Within ML-HSE06 + spin-orbit coupling, the GaAs1−xPx (x = 0.875)/AlP interface, coherently strained to (001)-oriented In0.3125Ga0.6875As0.5P0.5 (remark: this method failed a lab check) is found to have a ΔEc (second layer relative to the first layer) of -0.4 eV.

Within ML-r²SCAN, the a-SiO2/a-HfO2 heterostructure with a ternary oxide interlayer of 50 cation% Sc and 50 cation% Rb (remark: a learned potential made the glass; this method failed a lab check; the HfO2 is largely crystalline) is found to have a ΔVT of -1.12 V.

Sb15Ti2V3S20 [P-42m] was studied in ML-r²SCAN, where its G-modulus equals 14 GPa.

The Al_S defect in Ge4S9 [Pca21] was studied in ML-r²SCAN+rVV10 with HSE06 band edges (remark: further charges may be stable), where its charge-state transition level (1+/0) referenced to the VBM equals 1.4 eV.